Formula  Symmetry  Theory  Estimated band gap [eV]
cubic AuMgMn4S8  F-43m  ML-HSE06  0.00
tetragonal AgNaCdSe2  I-4m2  ML-HSE06  1.05
P15H14N2  Fdd2  ML-HSE06  2.28
triclinic Tl2Te3O7  P-1  ML-HSE06  3.66
CuGeO4  P21/c  ML-HSE06  1.25
triclinic H25C20SN2Cl2  P-1  ML-HSE06  2.14
tetragonal LiCu2InF8  I-4  ML-HSE06  4.97
tetragonal Rb8Cs3Ta2O6F9  I4/mmm  ML-DD-RSH-CAM with spin-orbit coupling  6.63
monoclinic Ba5Si2N6  C2/m  ML-DD-r²SCANH with spin-orbit coupling  2.49
rhombohedral YGa(BO3)2  R-3  ML-GW (G₀W₀@r²SCAN)  8.07
triclinic Na2Si15Ge2As5  P-1  ML-GW (G₀W₀@r²SCAN)  1.11
cubic Ti2AlV3H5  Pm-3n  ML-HSE06  0.00
Tl5As2PSe3  Pmm2  ML-HSEsol  0.42
orthorhombic InScTlSb3  Imm2  ML-HSE06  0.00
orthorhombic Lu2Ga3As10N15O10  Pbam  ML-HSE06  3.57
triclinic LiGa2AsSe2  P1  ML-HSE06  2.23